Q: What does ML-r²SCAN give for the a-HfO2/crystalline V3Pd interface (remark: a learned potential made the glass)?
A: The unrelaxed work of separation is 3.3 J/m².

Task: estimate the ML-r²SCAN result for the a-Al2O3/Al3Pd interface (remark: a learned potential made the glass).
Answer: unrelaxed work of separation 1.6 J/m²

Q: What does ML-r²SCAN give for the a-Al2O3/Cd interface (remark: a learned potential made the glass)?
A: The unrelaxed work of separation is 0.4 J/m².

Task: estimate the ML-r²SCAN result for NiHf on amorphous ZrO2 (remark: a learned potential made the glass).
Answer: unrelaxed work of separation 3.8 J/m²

Task: estimate the ML-r²SCAN result for the a-SiO2/Lu3La interface (remark: a learned potential made the glass).
Answer: unrelaxed work of separation 3.5 J/m²

Q: What does ML-r²SCAN give for the a-HfO2/largely disordered Au3Cr interface, with 4.5 interfacial O atoms per nm² (remark: a learned potential made the glass)?
A: The unrelaxed work of separation is 2.9 J/m².

Q: What does ML-r²SCAN give for the a-ZrO2/FeZn interface (remark: a learned potential made the glass)?
A: The unrelaxed work of separation is 1.0 J/m².

Q: What does ML-r²SCAN give for the a-ZrO2/Zr3Zn interface (remark: a learned potential made the glass)?
A: The unrelaxed work of separation is 3.8 J/m².

Task: estimate the ML-r²SCAN result for the a-HfO2/crystalline TiNb interface, with 2 interfacial O atoms per nm² (remark: a learned potential made the glass).
Answer: unrelaxed work of separation 3.6 J/m²

Q: What does ML-r²SCAN give for the a-Al2O3/SbOs interface (remark: a learned potential made the glass)?
A: The unrelaxed work of separation is 0.1 J/m².

Task: estimate the ML-r²SCAN result for AlAu on amorphous HfO2 (remark: a learned potential made the glass).
Answer: unrelaxed work of separation 2.0 J/m²

Task: estimate the ML-r²SCAN result for the a-Al2O3/AuRe interface (remark: a learned potential made the glass).
Answer: unrelaxed work of separation 0.5 J/m²

Task: estimate the ML-r²SCAN result for Nb3Zr on amorphous HfO2 (remark: a learned potential made the glass).
Answer: unrelaxed work of separation 3.2 J/m²

Task: estimate the ML-r²SCAN result for the a-ZrO2/SbW interface, with 4.5 interfacial O atoms per nm² (remark: a learned potential made the glass).
Answer: unrelaxed work of separation 1.9 J/m²

Q: What does ML-r²SCAN give for the a-Al2O3/crystalline Ta3Hf interface (remark: a learned potential made the glass)?
A: The unrelaxed work of separation is 3.5 J/m².

Task: estimate the ML-r²SCAN result for the a-ZrO2/crystalline Ru3Ti interface (remark: a learned potential made the glass).
Answer: unrelaxed work of separation 3.2 J/m²